These notes report only estimates from a machine-learned model of what the named methods would give, not calculations or measurements. Some random noise has been added.

Estimated DFT (r2SCAN) relaxed work of separation (impurity left on the energetically preferred surface) for the Cr(110)/TaN-terminated ε-TaN-structured TaN(11-21) interface after the addition of a sheet density of 5.7e14 P atoms per cm² (remark: not checked against measurements): 2.2 J m⁻².
Density functional theory with estimated hybrid DFT (HSE06) puts the E_bind (neutral defects, > 0 is attractive) for Pt on Ge's site next to interstitial N in zinc-blende SiGe (F-43m, an ordered alloy) at 1.1 eV.
With exchange and correlation described by estimated DFT (r2SCAN), the work of adhesion (energy per area to part the interface into relaxed surfaces, leaving the impurity where the energy is lower) for the Ir(001)/baddeleyite-structured ZrO2(-111) interface after the addition of a sheet density of 6.8e14 N atoms per cm² (remark: not checked against measurements) is about 0.62 J m⁻².
According to estimated hybrid DFT (HSE06), the E_bind (neutral defects, positive = bound) for In incorporated on the Al sublattice adjacent to the Ta interstitial in AlN equals 1.2 eV.
Estimated DFT (r2SCAN) minimum segregation energy (interface minus semiconductor interior, at the most favourable site) for an extra B atom between lattice sites at the boundary between SiGe(100) and a film of HfC (remark: an idealized interface): -3.8 eV.
Question: For H on N's site next to interstitial vanadium in h-BN (P63/mmc), what is the binding energy (positive if bound) for neutral defects in estimated hybrid DFT (HSE06)? Answer: 3.68 eV.
Method: estimated DFT (r2SCAN); property: segregation energy per atom (most stable interface position minus a position inside the semiconductor); structure: Zn on the Si sublattice at the interface between Rh3Se8 and Si(100) (remark: an idealized interface); value: -2.2 eV.
The short answer is that the estimated hybrid DFT (HSE06) binding energy (positive if they attract) (between neutral defects) for a lanthanum-on-silicon substitution complexed with interstitial nitrogen in zinc-blende SiGe (an ordered alloy) is 1.9 eV.
The work of separation (relaxed separated slabs minus the joined interface, per unit area, with the impurity on its preferred side) obtained with estimated r2SCAN+rVV10 for the Pt(111)/Ga-terminated Ti2GaC(0001) interface with Mn impurities at 1.4e15 cm⁻² (remark: this method has passed no lab check, and failed one on pairs that react) is 4.65 J m⁻².
The binding energy (positive if they attract) (between neutral defects) for Sr on Ge's site next to interstitial Ru in diamond-cubic Ge (Fd-3m), according to estimated hybrid DFT (HSE06), is 2.2 eV.
The neutral-interstitial binding energy that estimated hybrid DFT (HSE06) assigns to the complex formed when an extra Nb atom between lattice sites joins a dopant-vacancy complex of composition C4V in diamond-cubic germanium (Fd-3m) is about 5.20 eV.
The estimated r2SCAN+rVV10 separation energy per unit area (after relaxation, impurity kept on the side that minimizes the energy) for Ta-terminated ε-TaN-structured TaN(0001) covered first with 2.6 atoms of N per square nanometre and then with Ag(001) (remark: this method has passed no lab check, and failed one on pairs that react) is 2.7 J m⁻².
The estimated hybrid DFT (HSE06) binding energy (positive if they attract) (between neutral defects) for the (Fe_i–As_O) defect complex in InGaZnO4 (#10, an ordered alloy) is 2.1 eV.
In estimated DFT (r2SCAN), the solute segregation energy (energy with the dopant at its preferred interface site less that with it in the semiconductor) associated with the Pt interstitial at the boundary between Ge(110) and a film of NiSi (remark: an idealized interface) is -2.1 eV.
We report the estimated DFT (r2SCAN) relaxed work of adhesion for Al3Sc(111) on Zr-terminated ZrB2(0001) with 3.5 atoms of Ti per square nanometre trapped beneath the film (remark: not checked against measurements) as 2.7 J m⁻².
We report the estimated hybrid DFT (HSE06) complex binding energy (neutral pair from neutral constituents, positive = bound) for the silver-vacancy pair (Agᵢ–V_O) in ceria (CeO₂) as 1.1 eV.
Here the binding energy (positive if they attract) (between neutral defects) for a complex of an interstitial oxygen atom and a substitutional vanadium atom in Ge is given by estimated hybrid DFT (HSE06) as 2.0 eV.
For a complex of a lithium substitutional on silicon and a nitrogen interstitial (Li(Si)–N(i)) in ZrSiO4 (I4_1/amd), estimated hybrid DFT (HSE06) gives the binding energy Eb for neutral pair from neutral constituents (> 0 is attractive) as 5.4 eV.
